Within ML-r²SCAN, Cr5O2 [C2/c] is found to have a formation energy of -0.83 eV per atom.